ML estimates for known or invented materials (not first-principles results).

## Fr4I3Cl [No. 65]
ML-r²SCAN+rVV10 results
hole mass parallel to the c-axis: 3.6 m_0

## AlInNa2S4 [No. 60]
ML-r2SCAN results
hole mass parallel to the c-axis: 2.36 m_0

## S18H30O24Zn3 [No. 5]
ML-r²SCAN+rVV10 results
hole mass parallel to the c-axis: 3.7 m_0

## NH4TiBr3 [No. 173]
ML-r²SCAN+U+rVV10 results
hole mass parallel to the c-axis: 1.24 m_0